Estimated by a model fitted to DFT

At the ML-estimated HSE06 level, a complex of interstitial Be and one Nb atom in place of a host Mg atom at nearest-neighbour separation in rock-salt MgO shows a binding energy at E_F = mid-gap of -1.07 eV.
According to ML-predicted HSE06, N on O's site next to Te on O's site in tetragonal SnO has a neutral complex dissociation energy of 0.4 eV.